formula & space group & case & theory & remark & result \\
\hline
O11TiZn9 & P4 & - & ML-r²SCAN and r²SCAN+rVV10 & - & optical permittivity ε_opt 4.6 \\
CoLa2OP2 & C2/m & neutral phosphorus vacancy (VP), under phosphorus-rich conditions & ML-r2SCAN meta-GGA & - & E_form 2.7 eV \\
Ba3Ni2Sb3 & I4/mmm & - & ML-r2SCAN meta-GGA & - & compression modulus 43 GPa \\
β-Al0.25In0.5Ga1.25O3/β-Al1.25In0.25Ga0.5O3 on β-Al1.25In0.25Ga0.5O3(001) & - & - & an ML model of a dielectric-dependent hybrid+SOC & this method failed a lab check & barrier height for electrons going from the first layer to the second layer 0.9 eV \\
CdGaSe2 & I-42d & gallium vacancy (VGa) & ML-HSE06 hybrid DFT & further charges may be stable & charge-state transition level (-/0) referenced to the VBM 0.3 eV \\
AgCu2MnS4 & I-42m & - & ML-HSE06 hybrid DFT & - & predicted band gap 0.0 eV \\
Ta2MoSe2O4 & Cmcm & (131) surface & ML-vdW-DF3-opt2 & - & specific surface energy 1.0 J/m^2 \\
Ti on amorphous SiO2 & - & - & ML-r2SCAN meta-GGA & a learned potential made the glass & unrelaxed interfacial separation energy per unit area 3.5 J/m^2 \\
Si3NiGe & Cm & (001) surface & ML-DFT-LDA & - & workfunction 4.8 eV \\
Au4Ni6Y(11-26) surface & R-3m & - & ML-r2SCAN meta-GGA & - & workfunction 4.4 eV \\
Ba solute in W at 600 K & - & - & ML-r2SCAN meta-GGA & - & free energy of grain boundary segregation -3.1 eV \\
Pt2Te3(0001) deposited on ZnAl2O4(111) & - & - & ML-r²SCAN+rVV10 with HSE06 band edges & this method failed a lab check & n-type barrier height 4.3 eV \\